Neural-network predictions.

With ML-r2SCAN+D3, we obtain for amorphous Ge19Si8Te51Se22 (at.%) (remark: a learned potential made the glass) an E_form of -0.04 eV per atom.
Calculations on amorphous Al2O3–Y2O3–SiO2 (34.1 mol% Al2O3, 24.6 mol% Y2O3, 41.3 mol% SiO2) with ML-DFT (r2SCAN) (remark: a learned potential made the glass) yield an E_form of -3.30 eV per atom.